MgIn9Bi2 [P4/mmm] by ML-r²SCAN => lowest bulk plasmon energy 11 eV
Gd4GeZn [F-43m] by ML-r²SCAN => longitudinal elastic wave velocity (vl) 3.4 km s⁻¹
ErCoCr [Amm2] by ML-r²SCAN (remark: 4f moments left out) => energy advantage of parallel spin alignment over the best alternative arrangement -147 meV per magnetic atom
Rh3Ti [#221] by ML-r²SCAN => imaginary dielectric function ε2 (interband only) at 1.25 eV 50